At the ML-DFT (r2SCAN) level, Bi2O3(SO3)2 (P21/c) shows an effective mass of electrons of 1.76 mₑ. At the ML-r2SCAN, without spin-orbit coupling, over all directions level, SrAs2O6 (No. 162) shows an effective mass of electrons of 0.46 mₑ. According to ML-HSE06 with spin-orbit coupling where it matters, over all directions, Ag2BaSiO4 (No. 15) has an effective mass of electrons of 0.52 mₑ. At the ML-r2SCAN, without spin-orbit coupling, over all directions level, InSi2C2N (Cmc21) shows an effective mass of electrons of 0.31 mₑ.